Learned estimates of DFT results for materials that may not exist (not first-principles results):

Gd on a F-terminated diamond(110) substrate; ML-r2SCAN with HSE06 band edges (remark: this method failed a lab check; 4f levels left out); ΦBn: 1.0 eV
amorphous H46B35N9Si10 at 2.170 g/cm³; ML-r2SCAN+rVV10 (remark: a learned potential made the glass); energy of formation: 0.0 eV/atom
CuPd(110)/LiF(001) (rock salt type); ML-r2SCAN+rVV10 with HSE06 band edges; ΦBn: 6.4 eV
junction between Zn₀.₉₃₇₅Mg₀.₀₆₂₅Se and AlAs₀.₅₆₂₅P₀.₄₃₇₅, (001) orientation, at the in-plane lattice constant of AlAs; ML-HSE06 + spin-orbit coupling (remark: this method failed a lab check); band offset VBM(Zn₀.₉₃₇₅Mg₀.₀₆₂₅Se) − VBM(AlAs₀.₅₆₂₅P₀.₄₃₇₅): -0.4 eV
junction between LaAlO₃ and K₀.₅Na₀.₅NbO₃, (001) orientation, at the in-plane lattice constant of Ba₀.₅Pb₀.₅Hf₀.₂₅Ti₀.₇₅O₃; an ML model of a dielectric-dependent hybrid + spin-orbit coupling (remark: this method failed a lab check); band offset VBM(LaAlO₃) − VBM(K₀.₅Na₀.₅NbO₃): 0.0 eV
InBr(010) deposited on BAs(110); ML-r2SCAN+rVV10 with HSE06 band edges; band offset VBM(InBr) − VBM(BAs): -0.1 eV
cubic C(110) deposited on RbLaO₂(101̄4); ML-r2SCAN+rVV10 with HSE06 band edges; band offset VBM(C) − VBM(RbLaO₂): -0.1 eV
PbHf0.25Sn0.75O3/LaAl0.5Y0.5O3 on SrTiO3(001); an ML model of a dielectric-dependent hybrid + spin-orbit coupling (remark: this method failed a lab check); band offset CBM(LaAl₀.₅Y₀.₅O₃) − CBM(PbHf₀.₂₅Sn₀.₇₅O₃): 2.8 eV
amorphous B88Ca12 oxynitride with 24% N; ML-r2SCAN+rVV10 (remark: a learned potential made the glass); ρ: 2.2 g/cm^3
orthorhombic Cs₂SrHgBi₂ intermetallic (Pmc2₁), point defect V_Bi; ML-DD-RSH-CAM (remark: further charges may be stable); (+1/0) charge transition level above the VBM: 0.5 eV
Ni₂Si(100)/Ti₂AlN(101̄0); ML-r2SCAN+rVV10 (remark: this method failed a lab check); interfacial work of separation: 3.0 J/m²
Al2AsSb (P-4m2); ML-r²SCAN; mean linear CTE at 300 K: 5 10⁻⁶/K
Ag₃Ir/a-Al₂O₃ stack, with 2 interfacial O atoms per nm²; ML-r²SCAN (remark: a learned potential made the glass; this method failed a lab check); effective work function of the metal on the dielectric: 5.0 eV
Rh on SiGe(110); ML-r²SCAN; γ_int: -3.3 J/m²
Zr2Cu on 4H-SiC(000-1); ML-r2SCAN with HSE06 band edges (remark: this method failed a lab check); ΦBn: 1.3 eV
RhP2 (P21/c), P and Rh on each other's sites, charge: 0; ML-r²SCAN; site-exchange energy for two neighboring atoms: 4.2 eV